# Estimates from a network trained on simulations for real and hypothetical materials

When the (110) surface of CsTiSe2S in P-1 (from the bulk band edges) is calculated with ML-r2SCAN+rVV10, the IP is 4.38 eV. When melt-quenched amorphous SiTe (atomic ratio Si:Te = 16:84) is calculated with ML-r2SCAN+rVV10 (remark: a learned potential made the glass), the density (d) is 5.10 g/cm³.